Estimates, from a fitted model

# ML-estimated band gap [electron volts]; ML-estimated Hill shear modulus [GPa]; ML-estimated Young's modulus [GPa]; ML-estimated characteristic Debye temperature [kelvins]; ML-estimated atomic volume Ω [Å³]
NaGd(SeO4)2 4.73 28 71 332 13.5
K0.6Li5.4WN4 3.12 41 100 478 11.2
RbYO2 5.58 53 135 400 17.0
K0.8Rb0.2Cl 8.17 9 22.7 212 32
Te0.33S0.67 (P1) 1.82 11 28.7 174 26
Mg0.1Cd0.9Cr2S4 1.60 33 86 309 19.1
CuGaSeO 1.59 29 77 256 16.0
Hg2GeS4 2.18 18 47.1 187 23
Cu2CoI4 2.24 11 29.1 147 30
Al1.9Bi0.1O3 6.14 110 287 796 9.4
Ca3SbO 1.44 44 105 370 22
Cs3As0.08P0.92W3O13 3.36 28 72 262 16.5
Bi4SnS7 0.82 22 53 204 25
Hf0.95Mn0.05S2 2.03 27 65 232 22
RbLi2Al2B3O9 6.34 33 82 491 11.6
Tl2Se3 1.08 9 23.7 125 28